Surrogate-model predictions

[surrogate DFT-HSE06] ferroelectric orthorhombic HfO2, nearest-neighbor W_Hf–C_i pair: binding energy (positive if they attract) (W_Hf(+2) + C_i(+4) → W_Hf–C_i(+6)) = -1.08 eV
[surrogate DFT-HSE06] h-BN (space group P63/mmc), Y on B's site next to interstitial K: binding energy (positive if they attract) (Fermi level at mid-gap) = 0.9 eV
[ML-estimated DFT-HSE06] wurtzite GaN (space group #186), nearest-neighbor I_N–P_N pair: binding energy (positive if they attract) (I_N(+2) + P_N(0) → I_N–P_N(+2)) = 0.06 eV
[surrogate DFT-HSE06] bixbyite In2O3, nearest-neighbor F_O–S_O pair: binding energy (positive if they attract) (F_O(+1) + S_O(+6) → F_O–S_O(+7)) = -1.48 eV
[surrogate DFT-HSE06] HfZrO4 (space group #7), nearest-neighbor Al_Zr–Te_O pair, modeled as an ordered alloy: binding energy (positive if they attract) (Al_Zr(-1) + Te_O(0) → Al_Zr–Te_O(-1)) = 1.24 eV
[surrogate DFT-HSE06] wurtzite AlN (space group #186), nearest-neighbor Ge_Al–P_Al pair: binding energy (positive if they attract) (between neutral defects) = 1.06 eV
[ML-estimated DFT-HSE06] zinc(II) oxide (ZnO), complex of a K-for-Zn substitution and a Cl-for-O substitution: binding energy (positive if they attract) (Cl_O(+1) + K_Zn(-1) → Cl_O–K_Zn(0)) = 0.67 eV
[ML-predicted DFT-HSE06] monoclinic ZrO2 (space group #14), nearest-neighbor Cd_Zr–Ti_Zr pair: binding energy (positive if they attract) (Fermi level at the conduction band's bottom) = -0.33 eV
[estimated DFT-HSE06] beta-Si3N4 (space group #176), nearest-neighbor As_N–V_N pair: binding energy (positive if they attract) (As_N(0) + v_N(-1) → As_N–v_N(-1)) = 1.45 eV
[ML-DFT-HSE06] diamond-cubic Ge (space group #227), nearest-neighbor Zn_Ge–Zn_Ge pair: binding energy (positive if they attract) (Fermi level at the valence band's top) = -0.11 eV
[ML-DFT-HSE06] monoclinic Ga2O3, nearest-neighbor Mg_Ga–Re_Ga pair: binding energy (positive if they attract) (between neutral defects) = 3.29 eV
[ML-predicted DFT-HSE06] hexagonal La2O3 (space group P-3m1), In on La's site next to a vacancy of La: binding energy (positive if they attract) (In_La(-2) + v_La(-3) → In_La–v_La(-5)) = -0.44 eV